Properties predicted by machine learning for real and hypothetical materials (not simulated directly).

ML-r2SCAN+U gives the (001) surface of MnZrO3 in Ibca (from the bulk band edges) an ionisation energy of 5.22 eV.

ML-r²SCAN gives Rh with V in solid solution (750 K) a grain boundary segregation free energy of -0.12 eV.

ML-r2SCAN+rVV10 with HSE06 band edges gives Au(001) bonded to Si-terminated La2SiO5(010) an electron injection barrier of 3.03 eV.

ML-r²SCAN predicts that AgCdVO4 in I-4 has a predicted Eg of 2.03 eV.

ML-r²SCAN predicts that Ge3SnSe8 in P3221 has a predicted Eg of 1.36 eV.

ML-r²SCAN predicts that glassy SiTaScOx (Si:Ta:Sc = 73:22:5) (remark: a learned potential made the glass) has a ΔEf of -2.96 eV per atom.

ML-r²SCAN predicts that yttrium palladium gallium germanide (Y2Pd4GaGe3) in P-4m2 has a bulk modulus K of 125 GPa.

ML-r2SCAN+rVV10 predicts that CsRb2Na6B3Se3S6 in Pmmn (remark: without LO-TO splitting) has a top zone-centre optical mode of 871 cm⁻¹.

ML-HSE predicts that BaW2(PO4)2(13-3) surface in Cc (from the bulk band edges) has an ionisation energy of 4.89 eV.

ML-r2SCAN with HSE06 band edges predicts that Fe substituting for Ga (Fe_{Ga}) in calcium gallium nitride (Ca3GaN3) in C2/m (remark: further charges may be stable) has a transition level ε(-/0) measured from the VBM of 2.45 eV.

ML-r2SCAN with HSE06 band edges gives Nb substituting for Si (Nb_{Si}) in CdSiAsP in Cc (remark: further charges may be stable) a transition level ε(-/0) measured from the VBM of 1.38 eV.

ML-r2SCAN+rVV10 predicts that lanthanum rhodium zinc silicide (La2RhZnSi2) in P-4m2 has a plasma frequency ωp of 3.05 eV.

ML-HSE06, on the structure from r2SCAN+U gives Li2ZnSiO4 (lithium zinc orthosilicate) in Pc an optical permittivity ε_opt of 2.74.

ML-r²SCAN predicts that Sm2Zr2Si2B in C2/m has a formation energy from the elements of -0.70 eV per atom.

ML-r²SCAN predicts that largely disordered AlIr on amorphous ZrO2 (remark: a learned potential made the glass) has a rigid work of separation of 3.27 J m⁻².

ML-r²SCAN gives ThTiN2 in P4/mmm an average linear thermal expansion coefficient at 300 K of 8.2 ×10⁻⁶ K⁻¹.

ML-r²SCAN gives Ba2Sb2O5 in P21/c a hole effective mass of 1.55 m_0.

ML-r2SCAN with HSE06's shift predicts that glassy HfTiMgOx (Hf:Ti:Mg = 43:32:25) (remark: a learned potential made the glass; this method failed a lab check) has a predicted Tauc optical gap of 4.37 eV.

ML-r²SCAN gives SiO2/HfO2 (amorphous, oxide dipole layer with Rb/Ba = 75/25) (remark: a learned potential made the glass; this method failed a lab check; the HfO2 is largely crystalline) a gate threshold voltage shift of -2.050 V.

ML-r²SCAN gives Ra/Y site exchange in radium yttrium telluride (Ra3Y2Te6) in I4/mmm (charge: 0) a formation energy of a close antisite pair of 1.70 eV.

ML-r2SCAN+rVV10 gives glassy As–Te–Se (51 at.% As, 21 at.% Te and 28 at.% Se) (remark: a learned potential made the glass) an energy of formation of 0.05 eV per atom.

ML-r²SCAN predicts that olivine-type dicalcium germanate(010) surface (from the bulk band edges) has an ionisation energy of 5.90 eV.

ML-HSE06 + SOC gives the interface of In0.0625Al0.9375As0.6875P0.3125 with In0.125Ga0.875As0.875P0.125, coherently strained to (110)-oriented Ge (remark: this method failed a lab check) a CBO (In0.125Ga0.875As0.875P0.125 relative to In0.0625Al0.9375As0.6875P0.3125) of -0.10 eV.

ML-r²SCAN gives crystalline Y on amorphous ZrO2 with 2 O/nm² between them (remark: a learned potential made the glass) a rigid work of separation of 5.12 J m⁻².

ML-r2SCAN+rVV10 with HSE06 band edges predicts that cubic NaBr(100)/tetragonal LaCuOSe(100) has a VBO (NaBr relative to LaCuOSe) of -2.56 eV.

ML-r²SCAN gives Hf2Mg2ZrIr3Rh2 in Amm2 a plasma frequency ωp of 4.14 eV.

ML-r2SCAN+rVV10 with HSE06 band edges gives O substituting for S (O_{S}) in Ag2Ga2Te3S in C2 (at the allowed chemical potentials that minimize its formation energy) (remark: further charges may be stable) a formation energy with the Fermi level at midgap of 1.02 eV.

ML-r2SCAN+D3 predicts that glassy Ga–Sb–Se (21 at.% Ga, 20 at.% Sb and 59 at.% Se) (remark: a learned potential made the glass) has a ΔEf of -0.41 eV per atom.

ML-r²SCAN predicts that TmRh3C3 in Cmmm has a formation energy from the elements of -0.21 eV per atom.

ML-r2SCAN+rVV10 with HSE06 band edges predicts that Fd-3m PrPt2(111) on Fd-3m ZnRh2O4(100) (remark: this method failed a lab check; 4f levels left out) has an electron injection barrier of 1.51 eV.

ML-r2SCAN on a learned potential's paths gives migration of the O vacancy in lithium copper vanadium oxide (Li2CuVO4) in Pna21 (ion charge: -2, path: the easiest) a diffusion energy barrier of 0.79 eV.

ML-r²SCAN predicts that intermetallic VNi12In3 in P4/mmm has a plasma frequency ωp of 2.39 eV.